Surrogate-model predictions

Formula, Method, Work of separation per unit area [J/m2]
molybdenum(100) deposited on vanadium phosphide (101̄0), ML-r2SCAN+rVV10, 3.9
tungsten carbide (101̄0) deposited on BaAg₅(101̄0), ML-r2SCAN+rVV10, 2.2